Machine-learning estimates, not calculations

A nearest-neighbor pair of substitutional tin on the aluminum sublattice and carbon replacing an oxygen atom in corundum (Al2O3) was studied in ML-estimated HSE06 (remark: shallow levels aren't counted), where its E(+5/+4) − E_VBM equals 1.11 eV.
The B_Hf-Sn_Hf pair in monoclinic HfO2 was studied in ML-estimated HSE06 (remark: shallow levels aren't counted), where its 0/-1 thermodynamic level (from VBM) equals 0.99 eV.
Within estimated HSE06, a Bi atom occupying a C site beside Ag replacing a Si atom in 4H-SiC (space group P63mc) (remark: shallow levels aren't counted) is found to have a (+1/0) level measured from the valence band maximum of 0.59 eV.